# Output of a DFT surrogate for possibly hypothetical materials (not first-principles results)

With ML-DD-RSH-CAM, we obtain for an In-on-Cd substitution in tetragonal CdZnSe2 (cadmium zinc selenide) (No. 122) (remark: further charges may be stable) a donor level (0/+1) below Ec of 0.1 eV.
Calculations on orthorhombic Mn2Ir3OsAg intermetallic (No. 65) with ML-r²SCAN yield a spontaneous magnetization of 0.01 T.